| formula | symmetry | theory | mean lattice thermal conductivity with one isotope of each element at 300 K by the Boltzmann equation in r2SCAN [W/(m K)] |
|---|---|---|---|
| Ag4Bi2O5 | Pnna | ML-r2SCAN | 0.89 |